Machine-learning estimates, not calculations

With ML-estimated r2SCAN+rVV10, we obtain for F-43m BeS(111)B on R-3m Ge4As2Te7(0001) an ideal work of separation (W_sep) of 0.4 J m-2.

With ML-estimated r2SCAN+rVV10, we obtain for Ti3SiC2 (0001) (P63/mmc) with a LaPd3 (111) (Pm-3m) overlayer an ideal work of separation (W_sep) of 3.8 J m-2.

With ML-estimated r2SCAN+rVV10, we obtain for SrO2 (001) (I4/mmm) with a Pd4Se (001) (P-421c) overlayer (remark: this method failed a lab check: work of separation) an ideal work of separation (W_sep) of 1.1 J m-2.

With ML-estimated r2SCAN+rVV10, we obtain for PdP2O6 (010) (Pmna) with a VN (100) (Fm-3m) overlayer (remark: this method failed a lab check: work of separation) an ideal work of separation (W_sep) of 1.3 J m-2.

Calculations on P63/mmc Sc2O2S(0001) on R3m GeTe(11-20) with ML-estimated r2SCAN+rVV10 yield an ideal work of separation (W_sep) of 0.3 J m-2.

With ML-estimated r2SCAN+rVV10, we obtain for YTaO4 (001) (P2/c) with a HoHg (110) (Pm-3m) overlayer (remark: this method failed a lab check: work of separation) an ideal work of separation (W_sep) of 1.7 J m-2.

Calculations on Ag (111) (Fm-3m) with a ZrTe (11-20) (P-6m2) overlayer with ML-estimated r2SCAN+rVV10 yield an ideal work of separation (W_sep) of 1.4 J m-2.

With ML-estimated r2SCAN+rVV10, we obtain for Ti5Se4 (100) (I4/m) with a Pt2Ge3 (100) (Pnma) overlayer an ideal work of separation (W_sep) of 1.2 J m-2.

Calculations on P (010) (Cmce) with a SiC2N4 (100) (Pn-3m) overlayer with ML-estimated r2SCAN+rVV10 yield an ideal work of separation (W_sep) of 0.2 J m-2.

Calculations on P63/mmc Pm(0001) on P6/mmm LaZn5(10-10) with ML-estimated r2SCAN+rVV10 yield an ideal work of separation (W_sep) of 2.6 J m-2.

With ML-estimated r2SCAN+rVV10, we obtain for PdCoO2 (01-12) (R-3m) with an AcH2 (111) (Fm-3m) overlayer an ideal work of separation (W_sep) of 2.5 J m-2.

With ML-estimated r2SCAN+rVV10, we obtain for Pm-3m CsCl(110) on F-43m BAs(110) an ideal work of separation (W_sep) of 0.3 J m-2.

Calculations on P4132 Nb3Al2C(110) on Pm-3m BaSnO3(110) with ML-estimated r2SCAN+rVV10 (remark: this method failed a lab check: work of separation) yield an ideal work of separation (W_sep) of 3.1 J m-2.

Calculations on MgPd (110) (Pm-3m) with a HfB2 (11-20) (P6/mmm) overlayer with ML-estimated r2SCAN+rVV10 yield an ideal work of separation (W_sep) of 3 J m-2.

With ML-estimated r2SCAN+rVV10, we obtain for Pb (001) in contact with NaTaO3 (001) (remark: this method failed a lab check: a work of adhesion's change between two substrates) a separation work of 0.4 J m-2.

With ML-estimated r2SCAN+rVV10, we obtain for CuGaO2 (01-12) (R-3m) with a LiF (100) (Fm-3m) overlayer an ideal work of separation (W_sep) of 0.4 J m-2.

With ML-estimated r2SCAN+rVV10, we obtain for Bi2O2Se (112) (I4/mmm) with a TiSi (001) (Pnma) overlayer (remark: this method failed a lab check: work of separation) an ideal work of separation (W_sep) of 1.6 J m-2.

Calculations on P213 PtAl(110) on P63/mcm Zr5Si3(10-10) with ML-estimated r2SCAN+rVV10 yield an ideal work of separation (W_sep) of 3.9 J m-2.

Calculations on Pm-3m YZn(110) on Pm-3m CuAu3(110) with ML-estimated r2SCAN+rVV10 yield an ideal work of separation (W_sep) of 3.4 J m-2.

Calculations on Cr (110) in contact with rutile-structured TiO2 (101) with ML-estimated r2SCAN+rVV10 (remark: this method failed a lab check: a work of adhesion's change between two substrates) yield a separation work of 2.2 J m-2.

Calculations on MgSiN2 (100) (Pna21) with a TaAs (001) (I41md) overlayer with ML-estimated r2SCAN+rVV10 (remark: this method failed a lab check: work of separation) yield an ideal work of separation (W_sep) of 2.5 J m-2.

With ML-estimated r2SCAN+rVV10, we obtain for Cmcm FeAl6(001) on Pmmn RuB2(100) an ideal work of separation (W_sep) of 3.4 J m-2.

Calculations on Sr (111) in contact with CaZrO3 (001) with ML-estimated r2SCAN+rVV10 (remark: this method failed a lab check: a work of adhesion's change between two substrates) yield a separation work of 0.8 J m-2.

With ML-estimated r2SCAN+rVV10, we obtain for PtTe2 (0001) (P-3m1) with a NbAu2 (11-20) (P6/mmm) overlayer an ideal work of separation (W_sep) of 1.6 J m-2.

Calculations on Fm-3m La(110) on F-43m InP(110) with ML-estimated r2SCAN+rVV10 (remark: this method failed a lab check: work of separation) yield an ideal work of separation (W_sep) of 2.2 J m-2.

Calculations on LaBO3 (011) (Pnma) with a MoO2 (100) (P21/c) overlayer with ML-estimated r2SCAN+rVV10 (remark: this method failed a lab check: work of separation) yield an ideal work of separation (W_sep) of 1.3 J m-2.

Calculations on GeTe (11-20) (R3m) with a TiW (100) (Fd-3m) [bcc (100)] overlayer with ML-estimated r2SCAN+rVV10 (remark: this method failed a lab check: work of separation) yield an ideal work of separation (W_sep) of 3 J m-2.

With ML-estimated r2SCAN+rVV10, we obtain for Pm-3m TmIn3(100) on Fm-3m Pt(110) an ideal work of separation (W_sep) of 4.3 J m-2.

With ML-estimated r2SCAN+rVV10, we obtain for IrGe (001) (Pnma) with a NiAl (111) (Pm-3m) overlayer an ideal work of separation (W_sep) of 3.2 J m-2.

With ML-estimated r2SCAN+rVV10, we obtain for Rb2ZnCl4 (011) (Pnma) with a Re (10-10) (P63/mmc) overlayer (remark: this method failed a lab check: work of separation) an ideal work of separation (W_sep) of 0.6 J m-2.

With ML-estimated r2SCAN+rVV10, we obtain for AuZn (110) (Pm-3m) with a V3Si (100) (Pm-3n) overlayer an ideal work of separation (W_sep) of 3.1 J m-2.

With ML-estimated r2SCAN+rVV10, we obtain for Amm2 BaTiO3(010) on Cmc21 HfGeTe4(010) an ideal work of separation (W_sep) of 0.3 J m-2.